Surrogate-model predictions

Task: estimate the surrogate r2SCAN+rVV10 result for I4/mmm WSi2(110) on P4/nmm LaOF(101) (remark: this method failed a lab check: work of separation).
Answer: work of separation 1.2 J/m²

Q: What does surrogate r2SCAN+rVV10 give for I4/mcm CoSn2(110) on Fm-3m Ag(100)?
A: The work of separation is 1.7 J/m².

Q: What does surrogate r2SCAN+rVV10 give for the NbTe4(111)/Re(0001) interface?
A: The work of separation is 2.3 J/m².

Task: estimate the surrogate r2SCAN+rVV10 result for Cmcm VB(010) on Pm-3m SrMg(100).
Answer: work of separation 2.7 J/m²

Task: estimate the surrogate r2SCAN+rVV10 result for the Mo3Si(111)/Pt(110) interface.
Answer: work of separation 5.4 J/m²

Q: What does surrogate r2SCAN+rVV10 give for the Bi(0001)/ZnSe(110) interface (remark: this method failed a lab check: work of separation)?
A: The work of separation is 0.3 J/m².

Task: estimate the surrogate r2SCAN+rVV10 result for the PtGe2(110)/PtCoO2(01-12) interface.
Answer: work of separation 1.6 J/m²

Task: estimate the surrogate r2SCAN+rVV10 result for the HfH2(101)/ZrB2(10-11) interface.
Answer: work of separation 3 J/m²